## GaPdBi6 [Fm-3m]
ML-DFT-r2SCAN results
K0: 60 GPa

## NbBO4(100)/Ti5Al2C3(0001) interface
ML-r²SCAN+rVV10 results
remark: this method failed a lab check
W_sep: 3.78 J m⁻²

## I-43m Li3NbO4(100) on Pnma LaLuO3(100), fit 3
ML-r²SCAN+rVV10 with HSE06 band edges results
valence band offset of Li3NbO4 with respect to LaLuO3: -0.87 eV

## Au5Ir9Co6Ca20 [R-3m]
ML-DFT-r2SCAN results
free-carrier plasma frequency: 1.70 eV

## melt-quenched amorphous Co0.71Zr0.25B0.04
ML-DFT-r2SCAN results
remark: a learned potential made the glass; the modulus is about 15% above a fully relaxed glass's
Young's modulus: 127 GPa

## C15H13ClN2O2S [P-1], oxygen-site fluorine
ML-DD-RSH-CAM results
remark: further charges may be stable
(−/0) charge transition level above the VBM: 4.11 eV

## Pb3Al/a-ZrO2 stack
ML-DFT-r2SCAN results
remark: a learned potential made the glass
work of separation W_sep without relaxation: 0.79 J m⁻²

## Li2CaSe2O6 [R-3m]
ML-DFT-HSE06 results
estimated bandgap: 5.87 eV

## Ge3SeS2 [R3]
ML-r²SCAN+rVV10 results
hole effective mass: 0.71 m_e

## (0 0 1)-oriented Cu2As surface [Pmma]
an ML model of the study of adsorption in HSE06 (starting from r²SCAN's structures) results
HSE06-calculated hydrogen adsorption energy ΔE_H: 0.06 eV

## film of NbPd3 on CdTe(001)
ML-DFT-r2SCAN results
interface energy E_int: 0.65 J m⁻²

## C54-structured TiSi2(010) covered by Ni(111)
ML-r²SCAN+rVV10 results
remark: this method failed a lab check
W_sep: 4.13 J m⁻²

## Gd2Os [Pnma], Os and Gd on each other's sites, charge: 0
ML-DFT-r2SCAN results
E_f (close antisite pair): 4.00 eV

## Cu3KS2 [C2/m]
ML-DFT-r2SCAN results
electronic part of the relative permittivity (εel): 7.21

## Fm-3m Pt(110) on R-3m CuCrO2(1-102)
ML-r²SCAN+rVV10 with HSE06 band edges results
remark: this method failed a lab check
Schottky barrier height for electrons: 2.01 eV

## MgO(100) on top of OsAs2(101)
ML-r²SCAN+rVV10 with HSE06 band edges results
valence band offset of MgO with respect to OsAs2: -2.32 eV

## ReMgN3 [Fmmm]
ML-DFT-r2SCAN results
formation enthalpy: -0.27 eV per atom

## Fm-3m Rh(100) on Fm-3m Cs2SnCl6(111)
ML-r²SCAN+rVV10 with HSE06 band edges results
remark: this method failed a lab check
Schottky barrier height for electrons: 0.30 eV

## (0 0 1)-oriented Ir2Os surface [I4/mmm]
ML-DFT-r2SCAN results
r²SCAN adsorption energy of O: 0.35 eV

## Cu5Ge4O13 [C2]
ML-r²SCAN+U results
formation enthalpy: -1.34 eV per atom

## K2CaThTi2Ru2S10 [C2/c]
ML-DFT-HSE06 results
electronic part of the relative permittivity (εel): 7.43

## SrFr2Se2 [P21/m], (011) surface
ML-DFT-r2SCAN results
IP: 3.21 eV

## ErGe2Al [P63/mmc], (10-11) surface
ML-DFT-r2SCAN results
specific surface energy: 0.87 J m⁻²

## Co3MnLa2Ge4 [P-4m2], neutral germanium monovacancy, Ge-rich growth conditions
ML-DFT-r2SCAN results
energy of formation: 2.19 eV